# Properties predicted by machine learning for real and hypothetical materials

[ML-r2SCAN+U shifted to the HSE06 gap] Sr₈Ca₂CrSbO₁₄ in P-1, triclinic: direct absorption onset at α = 10 μm⁻¹ = 5.80 eV
[ML-r2SCAN+rVV10 shifted to the HSE06 gap] Si8H17C8OF in I4/mmm: direct absorption onset at α = 10 μm⁻¹ = 5.77 eV
[ML-r2SCAN+rVV10 shifted to the HSE06 gap] MgNb₃AgI₁₆ in Pmmn, orthorhombic: direct absorption onset at α = 10 μm⁻¹ = 1.54 eV
[ML-r2SCAN+U shifted to the HSE06 gap] BaFe(CO₃)₂ in P-1, triclinic: direct absorption onset at α = 10 μm⁻¹ = 6.22 eV
[ML-r2SCAN shifted to the HSE06 gap] NaTbS₂ in R-3m, rhombohedral: direct absorption onset at α = 10 μm⁻¹ = 4.04 eV
[ML-r2SCAN shifted to the HSE06 gap] Ca₄Sb₂O in P422, tetragonal: direct absorption onset at α = 10 μm⁻¹ = 2.43 eV
[ML-r2SCAN+rVV10 shifted to the HSE06 gap] C₁₄H₁₈O₁₀As₂ in P-1, triclinic: direct absorption onset at α = 10 μm⁻¹ = 5.23 eV
[ML-r2SCAN+U shifted to the HSE06 gap] W₇PoO₂₄ in P1, triclinic: direct absorption onset at α = 10 μm⁻¹ = 3.38 eV
[ML-r2SCAN+rVV10 shifted to the HSE06 gap] K₅Ag₃(P₂S₆)₂ in C2/m, monoclinic: direct absorption onset at α = 10 μm⁻¹ = 4.00 eV
[ML-r2SCAN shifted to the HSE06 gap] AgCu₂NpO₆ in R3, rhombohedral: direct absorption onset at α = 10 μm⁻¹ = 1.67 eV
[ML-r2SCAN shifted to the HSE06 gap] Ba₃MgAlB₃Ru₂O₁₂ in P2₁, monoclinic: direct absorption onset at α = 10 μm⁻¹ = 4.16 eV
[ML-r2SCAN shifted to the HSE06 gap + spin-orbit coupling] CsPbBrF₂ in P4/mbm, tetragonal: direct absorption onset at α = 10 μm⁻¹ = 3.83 eV